Al0.875Ga0.125As0.375Sb0.625/GaAs, coherently strained to (110)-oriented InP
functional: ML-HSE06+SOC
remark: this method failed a lab check
valence-band edge of Al0.875Ga0.125As0.375Sb0.625 above that of GaAs: 0.06 eV